Properties predicted by machine learning (not calculations):

## GaAsO4 in Cmmm
ML-r2SCAN, quasi-harmonic to first order results
r2SCAN-calculated average linear thermal expansivity at T = 300 K: 7.0 ×10⁻⁶ K⁻¹

## aluminum silicon yttrium oxynitride glass (Si/(Al+Si+Y) = 0.42, Y/(Al+Si+Y) = 0.08, N/(N+O) = 0.12)
ML-HSE results
remark: a learned potential made the glass
estimated band gap including tail states: 4.76 eV

## Sr₃AlSbO₇ in I4mm
ML-HSE results
ion-clamped dielectric constant: 3.46

## amorphous Si49Hf34Zr17 oxide
ML-r2SCAN+rVV10 results
remark: a learned potential made the glass
energy of formation: -3.30 eV per atom

## Fe7Ta2Nb3VO18 in C2/m
ML-r²SCAN results
heat of formation: -2.21 eV per atom

## Y₉In₁₅Ir₂Pt in P3̄m1, (101̄0) slab
an ML model of the study of adsorption in HSE06 (starting from r2SCAN's structures) results
hydrogen adsorption energy calculated with the HSE06 hybrid functional: -0.73 eV

## NaNi4H8 in C2/m
ML-r²SCAN results
heat of formation: -0.07 eV per atom

## aluminum silicon titanium oxynitride glass (Si/(Al+Si+Ti) = 0.29, Ti/(Al+Si+Ti) = 0.05, N/(N+O) = 0.37)
ML-r²SCAN results
remark: a learned potential made the glass
estimated band gap including tail states: 2.37 eV

## Bi2GeSe5 in Cmc21, neutral Se vacancy, Se-rich
ML-r²SCAN results
defect formation energy: 0.91 eV

## Sr5Y4Ga3AgTe4 in P-31m
ML-HSE results
estimated VBM–CBM gap: 0.00 eV

## SrPbS₂ in R3̄m
ML-r2SCAN+rVV10 results
estimated VBM–CBM gap: 2.23 eV

## LiRuH2Br8 in P-1
ML-HSE results
estimated VBM–CBM gap: 1.14 eV

## tetragonal double perovskite Sr₂GaSbO₆, substitutional Ho impurity at the Sr site (Ho_Sr), at the chemical potential limit most favorable to the defect
ML-r2SCAN with HSE06 band edges results
remark: further charges may be stable
formation energy (E_F = E_g/2): 0.19 eV

## SiO₂/HfO₂ (amorphous, oxide dipole layer with P/Th = 75/25)
ML-r²SCAN results
remark: a learned potential made the glass; this method failed a lab check; the HfO2 is largely crystalline
threshold voltage shift: -0.512 V

## In₀.₁₈₇₅Al₀.₈₁₂₅As₀.₆₈₇₅Sb₀.₃₁₂₅/GaP₀.₁₂₅Sb₀.₈₇₅, coherently strained to (001)-oriented InP
ML-HSE06 + SOC results
remark: this method failed a lab check
conduction band offset E_c(GaP₀.₁₂₅Sb₀.₈₇₅) − E_c(In₀.₁₈₇₅Al₀.₈₁₂₅As₀.₆₈₇₅Sb₀.₃₁₂₅): -0.07 eV

## Na₄ScNp₃N₈ in C2/m, (001) slab
an ML model of the study of adsorption in HSE06+D4 (starting from r2SCAN+rVV10's structures) results
CO adsorption energy (HSE06+D4): -0.98 eV

## ZrSn₂ in P6₂22, migration of the Sn vacancy, path: the easiest
ML-HSE06 on a learned potential's paths results
E_m: 0.38 eV

## Bi₈Sc₇Fe(BO₃)₁₆ in P1̄
ML-r²SCAN results
G: 61 GPa

## La₁₀HoNi₅Sb₄ in I4/mcm
ML-r²SCAN results
remark: 4f levels left out
estimated VBM–CBM gap: 0.00 eV

## Ta15C8N3O4 in Pmmn, (102) surface
ML-r²SCAN results
specific surface energy: 2.26 J/m²

## Ba₁₄Ca₃Mn₂Re₆O₄₁ in C2
ML-r²SCAN results
average electron effective mass: 4.1 m₀

## crystalline NbScC₂–a-ZrO₂ interface, with 2 interfacial O atoms per nm²
ML-r²SCAN results
remark: a learned potential made the glass; this method failed a lab check
metal gate effective work function: 3.54 eV

## InScSb₂ in P4̄m2, migration of the Sc vacancy, ion charge: 3, path: the easiest
ML-r2SCAN+rVV10 on a learned potential's paths results
E_m: 1.17 eV

## β-Al₀.₂₅In₀.₂₅Ga₁.₅O₃/β-Al₁.₅In₀.₅O₃, coherently strained to (2̄01)-oriented β-AlGaO₃
an ML model of a dielectric-dependent hybrid + SOC results
remark: this method failed a lab check
conduction band offset E_c(β-Al₁.₅In₀.₅O₃) − E_c(β-Al₀.₂₅In₀.₂₅Ga₁.₅O₃): 0.87 eV